Output of a DFT surrogate for known or invented materials (not calculations).

[ML-r²SCAN, quasi-harmonic to first order] ErNi₆Si₄ (P-6m2, No. 187): mean linear thermal expansion coefficient at room temperature from r2SCAN = 10.3 ×10⁻⁶ K⁻¹
[ML-DFT-r2SCAN] La2PdTh2SbO2NH (Pmm2): shear modulus G = 44.5 GPa
[ML-r²SCAN+rVV10] ScPd₂Bi (Fm-3m, No. 225): ΔEf = -0.69 eV per atom
[ML-DFT-r2SCAN] Ba11As4Se5 (Cc): shear modulus G = 17.3 GPa
[ML-DFT-r2SCAN] KZr₄S₈ (F-43m, No. 216): plasma frequency = 1.70 eV
[ML-r²SCAN and r²SCAN+rVV10] BaCaYInTe₄ (P2/m, No. 10): static dielectric constant κ = 18.9
[ML-DFT-r2SCAN] ThPd₂Si₂ (R-3m, No. 166): plasma frequency = 4.67 eV
[ML-DFT-r2SCAN] crystalline TcW deposited on hafnium oxide (remark: a learned potential made the glass): unrelaxed interfacial separation energy per unit area = 2.71 J m⁻²